## NaGaLaP2O8(OH) [No. 14]
ML-r²SCAN results
estimated band gap Eg: 5.61 eV

## Hf2Ga2Bi6Te12Se [No. 7]
ML-r2SCAN+rVV10 results
estimated band gap Eg: 0.23 eV